Estimates from a network trained on simulations for known or invented materials (not calculations):

ML-r²SCAN+rVV10 with HSE06 band edges run on Pt3Te4(0001) on top of CoAsS(010) (remark: this method failed a lab check) finished: Schottky barrier to the conduction band = 0.8 eV
ML-r²SCAN+rVV10 with HSE06 band edges run on MoSi2(110) on top of InVO4(112) (remark: this method failed a lab check) finished: Schottky barrier to the conduction band = 1.0 eV
ML-r²SCAN+rVV10 with HSE06 band edges run on AuSn(0001) on top of GdTaO4(11-1) (remark: this method failed a lab check; 4f levels left out) finished: Schottky barrier to the conduction band = 1.5 eV
ML-r²SCAN+rVV10 with HSE06 band edges run on body-centered cubic W(100) on top of SnS(100) (remark: this method failed a lab check) finished: Schottky barrier to the conduction band = 0.2 eV
ML-r²SCAN+rVV10 with HSE06 band edges run on NiAl(110) on top of rhombohedral CuAlO2(01-12) (remark: this method failed a lab check) finished: Schottky barrier to the conduction band = 1.6 eV
ML-r²SCAN+rVV10 with HSE06 band edges run on Fm-3m Pt(100) on R-3m CaGa2As2(11-20) (remark: this method failed a lab check) finished: Schottky barrier to the conduction band = 0.8 eV
ML-r²SCAN+rVV10 with HSE06 band edges run on Co2FeGa(110) on top of KPrTe2(10-14) (remark: this method failed a lab check; 4f levels left out) finished: Schottky barrier to the conduction band = 0.4 eV
ML-r²SCAN+rVV10 with HSE06 band edges run on CrB(111) on top of La2Zr2O7(110) (remark: this method failed a lab check) finished: Schottky barrier to the conduction band = 2.1 eV
ML-r²SCAN+rVV10 with HSE06 band edges run on Pd(111) on top of CaMg2Bi2(0001) (remark: this method failed a lab check) finished: Schottky barrier to the conduction band = 0.6 eV
ML-r²SCAN+rVV10 with HSE06 band edges run on V(110) on top of AlN(11-20), lattice match 4 (remark: this method failed a lab check) finished: Schottky barrier to the conduction band = 2.3 eV
ML-r²SCAN+rVV10 with HSE06 band edges run on Ni(111) on top of Sr3SiO(010) (remark: this method failed a lab check) finished: Schottky barrier to the conduction band = 1.0 eV
ML-r²SCAN+rVV10 with HSE06 band edges run on Ti(10-10) on top of Sb2Te2Se(0001) (remark: this method failed a lab check) finished: Schottky barrier to the conduction band = -0.1 eV